(011)-oriented monoclinic Ag2H2SSe surface (No. 6)
functional: ML-r2SCAN+rVV10
specific surface energy: 0.28 J/m²

(111)-oriented tetragonal Ag3CuSc4 surface (No. 123)
functional: ML-DFT-r2SCAN
specific surface energy: 1.35 J/m²

(310)-oriented tetragonal Ga3RbSe4 surface (No. 97)
functional: ML-r2SCAN+rVV10
specific surface energy: 0.38 J/m²

(11-26)-oriented dolomite-type B2MgO6Sn surface
functional: ML-r2SCAN+U
specific surface energy: 1.27 J/m²